Machine-learning estimates, not calculations

{"formula": "CsCl-type SmRh (110)/cubic LuRh2 (110) interface", "xc": "ML-estimated r2SCAN+rVV10", "work of separation W_sep [J m-2]": 3.3}
{"formula": "tetragonal Zr3Si (100)/tetragonal BaSrTi2O6 (110) [perovskite (100)] interface", "xc": "ML-estimated r2SCAN+rVV10", "remark": "this method failed a lab check: work of separation", "work of separation W_sep [J m-2]": 2.9}
{"formula": "I4/mcm V5Si3(101) on Pm-3m HoHg(110)", "xc": "ML-estimated r2SCAN+rVV10", "work of separation W_sep [J m-2]": 2.9}
{"formula": "cubic VN (100)/brownmillerite Ba2In2O5 (100) interface", "xc": "ML-estimated r2SCAN+rVV10", "remark": "this method failed a lab check: work of separation", "work of separation W_sep [J m-2]": 2.1}
{"formula": "cubic Ge (110)/orthorhombic CaNb2O4 (100) interface", "xc": "ML-estimated r2SCAN+rVV10", "work of separation W_sep [J m-2]": 1.3}
{"formula": "I-4 Ni3P(110) on Pa-3 PdAs2(100)", "xc": "ML-estimated r2SCAN+rVV10", "work of separation W_sep [J m-2]": 2}
{"formula": "tetragonal RbN3 (001)/chalcopyrite ZnSnSb2 (100) interface", "xc": "ML-estimated r2SCAN+rVV10", "work of separation W_sep [J m-2]": 0.5}
{"formula": "Fm-3m TiC(100) on I4/mmm TiGa3(001)", "xc": "ML-estimated r2SCAN+rVV10", "work of separation W_sep [J m-2]": 2.4}
{"formula": "hexagonal Nb4AlC3 (0001)/cubic Nb3Sn (110) interface", "xc": "ML-estimated r2SCAN+rVV10", "work of separation W_sep [J m-2]": 4.3}
{"formula": "cubic Ag3PO4 (100)/pyrite-type RuSe2 (100) interface", "xc": "ML-estimated r2SCAN+rVV10", "work of separation W_sep [J m-2]": 1.3}
{"formula": "cubic NbC (100)/fcc Au (100) interface", "xc": "ML-estimated r2SCAN+rVV10", "work of separation W_sep [J m-2]": 2}
{"formula": "cubic LaZn (111)/trigonal Ti6O (10-10) interface", "xc": "ML-estimated r2SCAN+rVV10", "work of separation W_sep [J m-2]": 3.1}
{"formula": "C15 PrMg2 (110)/bcc Mo (110) interface", "xc": "ML-estimated r2SCAN+rVV10", "work of separation W_sep [J m-2]": 3.1}
{"formula": "rhombohedral Bi (01-12)/hexagonal Ti3Se4 (10-10) interface", "xc": "ML-estimated r2SCAN+rVV10", "work of separation W_sep [J m-2]": 0.9}
{"formula": "cubic RhSi (110)/α-Ti3SiC2 (0001) interface", "xc": "ML-estimated r2SCAN+rVV10", "work of separation W_sep [J m-2]": 4.2}
{"formula": "Fm-3m K2Se(111) on R-3 MgPdF6(01-12)", "xc": "ML-estimated r2SCAN+rVV10", "work of separation W_sep [J m-2]": 1}
{"formula": "tetragonal BaMoO4 (112)/tetragonal Tb2O2Te (102) interface", "xc": "ML-estimated r2SCAN+rVV10", "work of separation W_sep [J m-2]": 0.9}
{"formula": "B27-TiB (001)/cubic ZnSe2 (100) interface", "xc": "ML-estimated r2SCAN+rVV10", "remark": "this method failed a lab check: work of separation", "work of separation W_sep [J m-2]": 3.1}
{"formula": "cubic C (111)/tetragonal NaMgAs (001) interface", "xc": "ML-estimated r2SCAN+rVV10", "work of separation W_sep [J m-2]": 0.8}
{"formula": "cubic BaO (100)/rhombohedral Ba2NF (10-14) interface", "xc": "ML-estimated r2SCAN+rVV10", "work of separation W_sep [J m-2]": 1.1}
{"formula": "Fm-3m Pd(111) on Pnma SrH2(001)", "xc": "ML-estimated r2SCAN+rVV10", "remark": "this method failed a lab check: work of separation", "work of separation W_sep [J m-2]": 2.1}
{"formula": "marcasite-type CuSe2 (001)/cubic YZn (100) interface", "xc": "ML-estimated r2SCAN+rVV10", "work of separation W_sep [J m-2]": 4.5}
{"formula": "bcc V (100)/wurtz-stannite Cu2ZnSiS4 (010) interface", "xc": "ML-estimated r2SCAN+rVV10", "remark": "this method failed a lab check: work of separation", "work of separation W_sep [J m-2]": 2.3}
{"formula": "bcc Na (110)/orthorhombic IrSi (101) interface", "xc": "ML-estimated r2SCAN+rVV10", "work of separation W_sep [J m-2]": 1.8}
{"formula": "tetragonal YB4 (001)/rock-salt TbN (100) interface", "xc": "ML-estimated r2SCAN+rVV10", "remark": "this method failed a lab check: work of separation", "work of separation W_sep [J m-2]": 3.2}
{"formula": "fcc Pt (111)/tetragonal FePd (001) interface", "xc": "ML-estimated r2SCAN+rVV10", "work of separation W_sep [J m-2]": 5.1}
{"formula": "α-V3S (110)/cubic ScPdSb (110) interface", "xc": "ML-estimated r2SCAN+rVV10", "remark": "this method failed a lab check: work of separation", "work of separation W_sep [J m-2]": 2.2}
{"formula": "P42/mnm CoGa3(001) on I4/mmm Ba2ZrO4(001)", "xc": "ML-estimated r2SCAN+rVV10", "remark": "this method failed a lab check: work of separation", "work of separation W_sep [J m-2]": 1.3}
{"formula": "cubic Nb3Sn (100)/C15 NdPt2 (110) interface", "xc": "ML-estimated r2SCAN+rVV10", "work of separation W_sep [J m-2]": 3.5}
{"formula": "TaN (11-20) (P-62m)/cubic LaZn (110) interface", "xc": "ML-estimated r2SCAN+rVV10", "work of separation W_sep [J m-2]": 2.7}
{"formula": "rutile RuO2 (101)/rhombohedral Bi (01-12) interface", "xc": "ML-estimated r2SCAN+rVV10", "work of separation W_sep [J m-2]": 0.9}
{"formula": "bcc Nb (100)/fluorite-type NiSi2 (111) interface", "xc": "ML-estimated r2SCAN+rVV10", "work of separation W_sep [J m-2]": 4}